Neural-network predictions.

amorphous Fe56Co30B14 was studied in ML-DFT (r2SCAN) (remark: a learned potential made the glass), where its density equals 7.79 g/cm³.
Within ML-r2SCAN+rVV10, glassy As25Ga29Ge22S24 (remark: a learned potential made the glass) is found to have a density of 4.53 g/cm³.
Within ML-r2SCAN+rVV10, glassy As24Sb46Sc30 (remark: a learned potential made the glass) is found to have a density of 5.38 g/cm³.
glassy Hf0.67Mg0.31Ti0.02O1.69 was studied in ML-r2SCAN+rVV10 (remark: a learned potential made the glass), where its density equals 7.98 g/cm³.
amorphous Si63Al25Ba12 oxynitride with 28% N was studied in ML-r2SCAN+rVV10 (remark: a learned potential made the glass), where its density equals 3.14 g/cm³.
Within ML-DFT (r2SCAN), melt-quenched amorphous Al26Fe58W16 (remark: a learned potential made the glass) is found to have a density of 8.66 g/cm³.
Within ML-r2SCAN+rVV10, amorphous Si92Ge4Ni4 oxynitride with 74% N (remark: a learned potential made the glass) is found to have a density of 3.06 g/cm³.
Within ML-r2SCAN+rVV10, amorphous Al37Zn32Hf17In14 oxide (remark: a learned potential made the glass) is found to have a density of 5.76 g/cm³.
amorphous Ni62Si38 oxynitride with 10% N was studied in ML-r2SCAN+rVV10 (remark: a learned potential made the glass), where its density equals 3.95 g/cm³.
Within ML-r2SCAN+rVV10, amorphous Si64Fe36 oxynitride with 34% N (remark: a learned potential made the glass) is found to have a density of 3.35 g/cm³.
Within ML-r2SCAN+rVV10, amorphous Te78B22 oxide (remark: a learned potential made the glass) is found to have a density of 5.15 g/cm³.
glassy La0.7Al0.3O1.5 was studied in ML-r2SCAN+rVV10 (remark: a learned potential made the glass), where its density equals 5.54 g/cm³.
glassy SiMgOxNy (Si:Mg = 78:22, O:N = 95:5) was studied in ML-r2SCAN+rVV10 (remark: a learned potential made the glass), where its density equals 2.47 g/cm³.
amorphous Mo80B18Ca2 oxide was studied in ML-r2SCAN+rVV10 (remark: a learned potential made the glass), where its density equals 4.25 g/cm³.
Within ML-r2SCAN+rVV10, glassy In10Mg15Se75 (remark: a learned potential made the glass) is found to have a density of 4.51 g/cm³.
glassy Si0.51Nb0.25Sr0.24O1.885 was studied in ML-r2SCAN+rVV10 (remark: a learned potential made the glass), where its density equals 3.50 g/cm³.
Within ML-r2SCAN+rVV10, glassy Sb32Se61Zn7 (remark: a learned potential made the glass) is found to have a density of 5.15 g/cm³.
Within ML-r2SCAN+rVV10, glassy As15Ga12In7Se66 (remark: a learned potential made the glass) is found to have a density of 4.67 g/cm³.
glassy Si0.64Ca0.36O1.64 was studied in ML-r2SCAN+rVV10 (remark: a learned potential made the glass), where its density equals 2.65 g/cm³.
Within ML-r2SCAN+rVV10, glassy Si0.5Ge0.27Al0.23O1.885 (remark: a learned potential made the glass) is found to have a density of 2.76 g/cm³.
Within ML-DFT (r2SCAN), melt-quenched amorphous Co20Fe71Zr9 (remark: a learned potential made the glass) is found to have a density of 7.77 g/cm³.
amorphous Mg67Sn30Al3 oxide was studied in ML-r2SCAN+rVV10 (remark: a learned potential made the glass), where its density equals 4.51 g/cm³.
amorphous Ni65La27Te8 was studied in ML-DFT (r2SCAN) (remark: a learned potential made the glass), where its density equals 7.71 g/cm³.
glassy Ti0.67Nb0.18Zn0.15O1.94 was studied in ML-r2SCAN+rVV10 (remark: a learned potential made the glass), where its density equals 4.30 g/cm³.
Within ML-r2SCAN+rVV10, glassy Si0.75Al0.18B0.07O1.875 (remark: a learned potential made the glass) is found to have a density of 2.25 g/cm³.
glassy B0.46K0.37Na0.1P0.07O1.1 was studied in ML-r2SCAN+rVV10 (remark: a learned potential made the glass), where its density equals 2.36 g/cm³.
glassy As11Bi18S71 was studied in ML-r2SCAN+rVV10 (remark: a learned potential made the glass), where its density equals 3.64 g/cm³.
Within ML-r2SCAN+rVV10, glassy Ta0.63Zr0.37O2.315 (remark: a learned potential made the glass) is found to have a density of 7.00 g/cm³.
Within ML-DFT (r2SCAN), melt-quenched amorphous B14Co23Fe63 (remark: a learned potential made the glass) is found to have a density of 7.71 g/cm³.
glassy Mg0.57Sr0.18In0.16Ga0.09O1.125 was studied in ML-r2SCAN+rVV10 (remark: a learned potential made the glass), where its density equals 4.27 g/cm³.
Within ML-r2SCAN+rVV10, glassy As18Ge10Se66Si6 (remark: a learned potential made the glass) is found to have a density of 4.07 g/cm³.
Within ML-r2SCAN+rVV10, amorphous Si58La24Ti18 oxide (remark: a learned potential made the glass) is found to have a density of 3.69 g/cm³.